Estimated by a model fitted to DFT

## hexagonal WN(0001) grown on cubic TaIr3(111)
ML-r²SCAN+rVV10 results
W_sep: 7.4 J m-2

## Mo(110) on LaAlO3(11−20) (rhombohedral perovskite structure)
ML-r²SCAN+rVV10 results
remark: this method failed a lab check: a work of adhesion's change between two substrates
W_sep: 1.9 J m-2

## tetragonal Bi2OS2(001) grown on tetragonal Pb2ZrTiO6(100) [perovskite (110)]
ML-r²SCAN+rVV10 results
W_sep: 0.7 J m-2

## P63/mmc MnBi(10-10) on P21/c Co2Al9(001)
ML-r²SCAN+rVV10 results
W_sep: 1.6 J m-2